cubic yttrium mononitride [No. 225], C dopant on a N site by ML-r2SCAN with HSE06 band edges (remark: further charges may be stable) → (-1/0) level relative to the valence band maximum 0.71 eV
cubic Au<sub>4</sub>RbSb<sub>12</sub> [No. 204], (100) surface plane by ML-r2SCAN meta-GGA → surface energy σ 0.37 J/m^2
4H-SiC(0001)–CaPb<sub>3</sub> interface by ML-r2SCAN with HSE06 band edges (remark: this method failed a lab check) → n-type Schottky barrier 1.44 eV
double perovskite barium indium tantalate, indium–tantalum anti-site defect pair, charge: 0 by ML-r2SCAN meta-GGA → site-exchange energy for two neighboring atoms 1.14 eV
orthorhombic Ga<sub>2</sub>AuMg<sub>6</sub> [No. 71] by ML-r2SCAN meta-GGA → shear elastic modulus 26.3 GPa
F-43m ZnS(100) on P42/mnm ZnF2(100) by ML-r2SCAN+rVV10 (remark: this method failed a lab check) → interface separation energy 0.91 J/m^2
Na2LiAs [P63/mmc], Na migration by the vacancy mechanism, charge: 2, path: the easiest by ML-HSE06 on a learned potential's paths → activation energy for migration 0.31 eV
rhombohedral GaInCrZr<sub>6</sub> [No. 160] by ML-r2SCAN, quasi-harmonic to first order → r²SCAN orientation-averaged coefficient of linear thermal expansion at room temperature 9.0 10⁻⁶/K
rhombohedral K<sub>3</sub>SbS<sub>3</sub>Se [No. 160], (11-20) surface plane by ML-r2SCAN+rVV10 → valence band maximum below the vacuum level 4.25 eV
Pnnm Pd2B(110) on R3m InGaZnO4(11-20) by ML-r2SCAN+rVV10 with HSE06 band edges (remark: this method failed a lab check) → n-type Schottky barrier 0.46 eV
SrYAgSe3 [Immm] by ML-r2SCAN+rVV10 → formation energy from the elements -1.74 eV atom⁻¹
ScVW2C4 [P63mc] by ML-GGA-PBEsol → formation energy from the elements -0.44 eV atom⁻¹